Estimates, from a fitted model

Columns: ML-estimated band gap energy [electron-volts]; ML-estimated average atomic volume [Å³]; ML-estimated melting point [K]
YO0.665S0.035H1.6: 2.80 11.5 1535
Cs0.1K1.9ZrSe3: 1.82 31 1215
CdCs2S2 (Ibam, No. 72): 3.51 34 1077
Bi2S1.54Se1.46 (R-3m, No. 166): 0.46 27 1000
Li6S9Sb4 (P1, No. 1): 1.72 21 861
Cs2AgBi0.82Sb0.18Br6: 2.14 36 817
Sr2.9Ca0.1CrN3H0.22: 0.80 18.3 1486
CuO6P2Y: 3.18 13.2 1311
Na0.02Rb0.98VCu2S4: 1.45 23 1128
Mn0.47Mg0.53TiO3: 2.39 10.5 1768
AgBaO3Y: 3.41 17.4 1750
MgMnO6Sc2: 2.50 10.2 1995
Cu2O10PtSr3Y2: 1.95 13.3 1839
Ge0.85Sn0.15: 0.40 24 848
AsK3Se4: 2.10 31 841
SbI2.7Cl0.3: 2.17 41 474
Mn0.49Zn0.51SiN2: 3.79 10.8 1821
Tm(CuS)3: 1.62 17.5 1421
Cs3Sb1.06Bi0.94Br9 (P-3m1, No. 164): 2.40 39 917
GaMoN3: 2.11 12.9 1396
OSbTlZn (P4/nmm, No. 129): 0.48 21 957
InAg(TeO4)2: 2.54 13.1 1220
Zn2CuAs1.6P0.4O8: 3.05 12.1 1287
BiS6Y3: 1.60 23 1647